Estimates, from a fitted model

Each compound, then its ML-estimated bulk modulus [gigapascals]
LiSO$_{3}$ = 26.5
Cu$_{2}$I$_{3}$S = 22.8
ZnS$_{2}$O$_{7}$ = 39.1
Bi(PF6)F2 = 23.2
Fe0.75Mg1.25SiO4 = 143
Nb3.6Ge0.4 = 180
As0.75O0.25 = 28.2
CuV2O4 = 178
Ru5C2 = 315
Be0.48Zn0.52Se = 77
SrY = 21.9
BaPb$_{2}$(VO$_{4}$)$_{2}$·H$_{2}$O = 44.4
TaVCr2O8 = 127
Ru(IO$_{3}$)$_{2}$ = 36.7
Zn$_{0.87}$Be$_{0.13}$Te = 53
MgP2 = 51
ScSn4 = 63
Ca0.03Ba0.09Fe0.47Al1.98Mn2.43Si3O12 = 176
Mg2As1.72P0.28O7 = 106
Ta0.19W0.81B = 345
PbCr3BiNO11 = 71
Mn3V2S8 = 52
CePRh = 111
Fe0.8084Mg0.1316O = 160
BeTi0.04Al0.96B = 138
Li$_{0.03}$Co$_{0.97}$O = 173
Co0.2907Cr0.6783Nb3S6 = 92
ZnCoCS$_{4}$ = 38.6
S2Pt3 = 163
YV$_{2}$ = 88
SnTe$_{2}$ = 29.0
Zn0.048EuPd3Ge0.432 (Pm-3m) = 115